## AuSbO [P2$_1$/m]
ML-r²SCAN+rVV10 results
estimated bandgap energy: 0.00 eV

## Ba(N3)Cl [P21/m]
ML-G0W0 with spin-orbit coupling results
estimated bandgap energy: 6.90 eV

## Li2Ge(AsO4)2 [P-3]
ML-r²SCAN+rVV10 results
formation energy per atom: -1.74 eV atom⁻¹

## TaPt$_2$/Si(110) interface
ML-r²SCAN with HSE06 band edges results
remark: this method failed a lab check
n-type barrier height: 0.65 eV

## LaCu$_2$RhO$_5$ [P3$_1$12]
ML-HSE06 results
estimated bandgap energy: 2.22 eV

## RbKAuSb [Pmmn]
ML-HSE06 with spin-orbit coupling results
estimated bandgap energy: 1.45 eV

## (110)-oriented Ir$_2$CrSn surface [Fm$\bar{3}$m]
ML-r2SCAN results
ΔE$_{ads}$(CO) at the r²SCAN level: -2.25 eV

## Ga$_2$MoO$_5$ [P2/c], antisite gallium on the oxygen sublattice (Ga$_{O}$)
ML-DD-RSH-CAM results
remark: further charges may be stable
transition level ε(0/1+) measured from the VBM: 1.74 eV

## KEuSiS$_4$ [P$\bar{1}$], Si/K site exchange, charge: 0
ML-r²SCAN+rVV10 results
formation energy of a close antisite pair: 3.31 eV

## In3AlSb4 [P-43m], W on Al's site
ML-r²SCAN+rVV10 with HSE06 band edges results
remark: further charges may be stable
transition level ε(0/1+) measured from the VBM: 0.50 eV

## PbZr2GeO8 [I-42m]
ML-HSE06 results
estimated bandgap energy: 2.92 eV

## V$_5$Pt$_3$ [P4/mmm]
ML-r2SCAN results
modulus of rigidity (G): 91 GPa

## Na4In6Se11 [C2], (101) surface
ML-r²SCAN+rVV10 results
E$_{vac}$ − E$_{VBM}$: 5.58 eV

## amorphous Sn60Ga35Ge5 oxide
ML-r²SCAN+rVV10 results
remark: a learned potential made the glass
formation energy per atom: -1.81 eV atom⁻¹

## Y$_2$NbPt$_4$Ge$_3$ [P$\bar{4}$m2], neutral germanium vacancy (V$_{Ge}$), Ge-rich limit
ML-r2SCAN results
formation energy: 1.79 eV

## interface of In$_{0.1875}$Ga$_{0.8125}$As$_{0.6875}$Sb$_{0.3125}$ with Cd$_{0.625}$Zn$_{0.375}$Se, pseudomorphic on InP(110)
ML-HSE06 + spin-orbit coupling results
remark: this method failed a lab check
VBO (In$_{0.1875}$Ga$_{0.8125}$As$_{0.6875}$Sb$_{0.3125}$ − Zn$_{0.375}$Cd$_{0.625}$Se): 1.18 eV

## lithium hexathiohypodiphosphate [P$\bar{3}$m1], selenium substituting for sulfur (Se$_{S}$), at the chemical potential limit most favorable to the defect
ML-r²SCAN with HSE06 band edges results
remark: further charges may be stable
E$_{form}$ (E$_F$ at midgap): 0.06 eV

## 2L-PbBi$_2$Te$_2$S$_2$
ML-r²SCAN+rVV10 results
remark: this method failed a lab check
separation work: 0.291 J m⁻²

## CaBi$_2$Se$_4$ [R$\bar{3}$m]
ML-HSE06 results
estimated bandgap energy: 1.27 eV

## Rh(111) deposited on Co2Si-type Ni$_2$Si(100)
ML-r²SCAN+rVV10 results
remark: this method failed a lab check
work of interfacial separation per unit area: 4.24 J m⁻²

## ScB$_2$/ZnO(0001) interface
ML-r2SCAN results
interfacial energy σ: -4.28 J m⁻²

## Li$_3$CO$_3$(OH) [P2$_1$/m]
ML-HSE06 results
estimated bandgap energy: 7.04 eV

## (100)-oriented RbLuC$_3$BrF$_9$ surface [P2$_1$3], from the bulk band edges
ML-HSE06 results
E$_{vac}$ − E$_{VBM}$: 8.27 eV

## Ce(001) deposited on GeO$_2$(100) (rutile type)
ML-r²SCAN+rVV10 results
remark: this method failed a lab check
work of interfacial separation per unit area: 3.50 J m⁻²